Output of a DFT surrogate for known or invented materials (not first-principles results).

Calculations on the (001) surface plane of ThMo$_2$Si$_2$C (space group P4/mmm) with ML-r2SCAN yield an E$_{ads}$(N) from r2SCAN of -1.61 eV.

Calculations on Zr16Be8Ru3Rh (space group P63/mmc) with ML-PBEsol yield a formation energy from the elements of -0.29 eV atom⁻¹.

Calculations on the neutral S vacancy ($\mathrm{V_{S}}$) in HgBe$_2$S$_3$ (space group Cc) (at the S-rich extreme) with ML-r²SCAN+rVV10 yield a ΔE$_f$ of 2.20 eV.

With an ML model of a learned potential, we obtain for glassy Si$_{20.5}$Y$_{10.1}$Sc$_{5.4}$O$_{64.1}$ a mass density of 3.32 g/cm^3.

With ML-r2SCAN, we obtain for glassy Nb$_{15}$Zr$_{14.3}$Bi$_{1.9}$O$_{68.8}$ (remark: a learned potential made the glass) a zero-frequency dielectric constant of 23.8.

With ML-r2SCAN, we obtain for the (30$\bar{1}$) surface plane of Ba$_2$CaPd$_2$N$_2$ (space group P2$_1$/m) a work function φ of 2.42 eV.

With ML-HSE06, we obtain for glassy gallium-germanium-tellurium-selenium (13 at.% Ga, 48 at.% Ge, 34 at.% Te and 5 at.% Se) (remark: a learned potential made the glass) an estimated gap without tail states of 1.45 eV.

With ML-r²SCAN+rVV10 with HSE06 band edges, we obtain for WS$_2$ monolayer supported on TiN(110) (remark: this method failed a lab check) an E$_c$ − E$_F$ at the interface of 0.32 eV.

With ML-r2SCAN, we obtain for Ba$_5$Eu$_5$Nb$_{28}$ (space group P4/mmm) (remark: without LO-TO splitting) a maximum zone-center phonon frequency (no LO-TO splitting) of 249 cm-1.

With ML-HSE06, we obtain for Pt$_3$H$_5$N$_{13}$O$_2$ (space group C2/c) an estimated energy gap of 2.78 eV.

Calculations on a native Se interstitial ($\mathrm{Se_{i}}$) in MoSeS (molybdenum sulfide selenide) (space group R3m) (optimal growth conditions for forming the defect) with ML-r²SCAN+rVV10 with HSE06 band edges (remark: further charges may be stable) yield a formation energy with the Fermi level at midgap of 3.75 eV.

Calculations on CuSiAsAuS$_4$ (space group P3m1) with ML-r²SCAN+rVV10 yield a modulus of rigidity (G) of 18.8 GPa.

With ML-r²SCAN with HSE06's shift, we obtain for glassy germanium-antimony-tellurium-selenium (37 at.% Ge, 13 at.% Sb, 35 at.% Te and 15 at.% Se) (remark: a learned potential made the glass; this method failed a lab check) an estimated optical band gap (Tauc) of 0.50 eV.

With ML-r²SCAN+D4, we obtain for ordered GeSe$_{0.75}$Te$_{0.25}$ (space group P$\bar{1}$) an average LTC at 300 K excluding isotope scattering, from r2SCAN Boltzmann transport calculations of 2.91 W/(m K).

Calculations on a TaB/6H-SiC(000$\bar{1}$) Schottky contact with ML-r²SCAN with HSE06 band edges (remark: this method failed a lab check) yield an E$_c$ − E$_F$ at the interface of 1.15 eV.

With ML-r2SCAN, we obtain for ZrW on amorphous HfO2 (remark: a learned potential made the glass; this method failed a lab check) a Φ$_m$,eff of 3.53 eV.

With ML-r²SCAN+rVV10, we obtain for paired Ag-on-In and In-on-Ag antisites in AgIn$_3$P$_2$S$_2$ (space group P$\bar{4}$m2) (charge: 0) an energy required to interchange two atoms on nearby lattice sites of 0.91 eV.

Calculations on TmAl$_6$V$_2$MoRu$_2$O$_{18}$ (space group R32) with ML-r2SCAN yield a bulk elastic modulus of 229 GPa.

Calculations on Mn2CdGeCl12 (space group P-31c) with ML-HSE06 yield an estimated energy gap of 1.02 eV.

With ML-DD-RSH-CAM with spin-orbit coupling, we obtain for K$_3$Ge$_2$Ru$_3$O$_{13}$ (space group P2$_1$2$_1$2) an estimated energy gap of 2.80 eV.

With ML-HSE06, we obtain for the (001) surface plane of SnOS (space group I4/m) (from the bulk band edges) an IP of 7.25 eV.

Calculations on ZrNbO$_3$H (space group P2$_1$/c) with ML-HSE06 (remark: without LO-TO splitting) yield a maximum zone-center phonon frequency (no LO-TO splitting) of 1991 cm-1.

With ML-r2SCAN, we obtain for HoBi$_2$Se$_4$Br (space group P4/mmm) a high-frequency relative permittivity of 10.1.

With an ML model of a learned potential, we obtain for amorphous Te18Si6Se76 a mass density of 4.32 g/cm^3.